Neural-network predictions (not calculations):

Calculations on tetragonal Pd<sub>15</sub>Sn<sub>4</sub>Bi in #123 with ML-r2SCAN yield a plasma frequency of 2.31 eV.
Calculations on MnV11Cr16Mo8 in Immm with ML-r2SCAN yield a plasma frequency of 4.34 eV.
Calculations on tetragonal BaPd<sub>2</sub>SnAs in #129 with ML-r2SCAN yield a plasma frequency of 4.31 eV.
Calculations on orthorhombic TiAg<sub>2</sub>Zn<sub>4</sub> in #65 with ML-r2SCAN yield a plasma frequency of 4.81 eV.
Calculations on tetragonal Zr<sub>9</sub>Sc<sub>2</sub>CoSi<sub>2</sub>Rh<sub>5</sub> in #127 with ML-r2SCAN yield a plasma frequency of 2.27 eV.
With ML-r2SCAN, we obtain for rhombohedral Hf<sub>2</sub>Zr<sub>2</sub>ZnC<sub>2</sub> in #160 a plasma energy in r2SCAN of 3.22 eV.
Calculations on monoclinic SrCu<sub>6</sub>Si<sub>4</sub> in #12 with ML-r2SCAN yield a plasma frequency of 4.77 eV.
With ML-r2SCAN, we obtain for Mg6Ag5Sn in Immm a plasma frequency of 6.31 eV.
Calculations on rhombohedral Ti<sub>2</sub>MoPd<sub>2</sub>Pt<sub>8</sub>Rh<sub>2</sub> in #146 with ML-r2SCAN yield a plasma frequency of 2.95 eV.
With ML-r2SCAN, we obtain for monoclinic Hf<sub>2</sub>Pd<sub>5</sub>N<sub>5</sub> in #12 a plasma frequency of 2.83 eV.
Calculations on tetragonal Zr<sub>2</sub>FePdCu<sub>2</sub>In<sub>2</sub> in #115 with ML-r2SCAN yield a plasma frequency of 3.13 eV.
Calculations on orthorhombic Zr<sub>3</sub>Co<sub>2</sub>Ge<sub>3</sub> in #62 with ML-r2SCAN yield a plasma frequency of 1.73 eV.
With ML-r2SCAN, we obtain for orthorhombic HfRh<sub>2</sub>Sb<sub>2</sub> in #59 a plasma frequency of 3.39 eV.
With ML-r2SCAN, we obtain for orthorhombic Sc<sub>4</sub>AuZnO in #63 a plasma frequency of 1.78 eV.
Calculations on tetragonal Mo<sub>4</sub>RhB<sub>4</sub> in #115 with ML-r2SCAN, from the Fermi surface yield a mean plasma frequency of 3.79 eV.
Calculations on monoclinic Ca<sub>4</sub>AgGa in #15 with ML-r2SCAN yield a plasma frequency of 2.67 eV.